According to ML-DFT-HSE06, chalcopyrite Ga2SbAs(001) (from the bulk band edges) has an ionization potential of 4.78 eV.

According to ML-r2SCAN+U, Mg2PO4F (C2/c) has a shear modulus of 66 GPa.

According to ML-r2SCAN with HSE06 band edges, the interface between HfPd3 and AlGaAs2(110) (remark: this method failed a lab check) has an electron barrier of 0.89 eV.

According to ML-DFT-HSE06, Zr on Sc's site in Sc4In2O9 (P-3c1) (remark: further charges may be stable) has a transition level above valence band (0/-1) of 5.05 eV.

According to ML-DFT-r2SCAN, NbCaAsXe5F22 (R-3m) has a mean electron effective mass of 3.1 electron masses.

At the ML-r2SCAN with HSE06 band edges level, the point defect O_{i} in MgZn2O3 (Imm2) (remark: further charges may be stable) shows a transition level above valence band (+1/0) of 0.67 eV.

According to ML-r2SCAN+rVV10 with HSE06 band edges, the point defect Mg_{In} in InRbSe2 (Pna2_1) (under the most favorable growth conditions for the defect) (remark: further charges may be stable) has a formation energy with Fermi level in mid gap of 0.32 eV.

At the ML-DFT-r2SCAN level, Zr2PtSc8 (Immm) shows a predicted band gap of 0.00 eV.

At the ML-DFT-HSE06 level, PtTi2O6 (P2_1) shows an electronic permittivity of 6.64.

At the ML-DFT-r2SCAN level, the dilute limit of Ag doping in Al (P6_3/mmc) shows a heat of solution from its element of 0.28 eV.

According to ML-RPBE, the (001) surface of CaPt3As (P4/nmm) has an adsorption energy of O by RPBE of 0.50 eV.

At the ML-r2SCAN with HSE06 band edges level, the point defect Si_{Al} in Al2Y2SrO7 (I4/mmm) (under the most favorable growth conditions for the defect) (remark: further charges may be stable) shows a formation energy with Fermi level in mid gap of -0.01 eV.